* tetragonal Mg$_7$MnMo$_{16}$O$_{32}$ (space group #121): ML-r2SCAN+rVV10 total (electronic + ionic) dielectric constant 9.9
* AcMo2O7F (space group P2/c): ML-r²SCAN total (electronic + ionic) dielectric constant 11.3